{"formula": "Sn(100) on LiF(110) (rock salt structure)", "xc": "ML-r2SCAN+rVV10", "remark": "this method failed a lab check", "work of separation (WoS) [J/m^2]": 0.34}
{"formula": "Al(111) on C-terminated W2C(110) (ζ-Fe2N structure)", "xc": "ML-r2SCAN+rVV10", "remark": "this method failed a lab check", "work of separation (WoS) [J/m^2]": 2.62}
{"formula": "Pd(111) on LaGaO3(100) (orthorhombic perovskite structure)", "xc": "ML-r2SCAN+rVV10", "remark": "this method failed a lab check", "work of separation (WoS) [J/m^2]": 1.42}
{"formula": "Bi(0001) on Al2SiO5(101) (andalusite structure)", "xc": "ML-r2SCAN+rVV10", "remark": "this method failed a lab check", "work of separation (WoS) [J/m^2]": 0.28}
{"formula": "Tl(0001) on ZnWO4(010) (wolframite structure)", "xc": "ML-r2SCAN+rVV10", "remark": "this method failed a lab check", "work of separation (WoS) [J/m^2]": 0.48}
{"formula": "La(111) on LiTaO3(11−20) (lithium niobate structure)", "xc": "ML-r2SCAN+rVV10", "remark": "this method failed a lab check", "work of separation (WoS) [J/m^2]": 1.95}
{"formula": "Ir(111) on MgWO4(010) (wolframite structure)", "xc": "ML-r2SCAN+rVV10", "remark": "this method failed a lab check", "work of separation (WoS) [J/m^2]": 0.82}
{"formula": "Ru(0001) on B-ended YB2(0001) (aluminium diboride structure)", "xc": "ML-r2SCAN+rVV10", "remark": "this method failed a lab check", "work of separation (WoS) [J/m^2]": 5.87}
{"formula": "In(101) on PbO(001) (litharge structure)", "xc": "ML-r2SCAN+rVV10", "remark": "this method failed a lab check", "work of separation (WoS) [J/m^2]": 0.37}
{"formula": "La(001) on Ti-ended Ti2SC(0001) (211 MAX structure)", "xc": "ML-r2SCAN+rVV10", "remark": "this method failed a lab check", "work of separation (WoS) [J/m^2]": 2.64}
{"formula": "Os(0001) on BaF2(111) (fluorite structure)", "xc": "ML-r2SCAN+rVV10", "remark": "this method failed a lab check", "work of separation (WoS) [J/m^2]": 0.59}
{"formula": "Rh(001) on TiSi-terminated Ti5Si3(0001) (Mn5Si3 structure)", "xc": "ML-r2SCAN+rVV10", "remark": "this method failed a lab check", "work of separation (WoS) [J/m^2]": 5.47}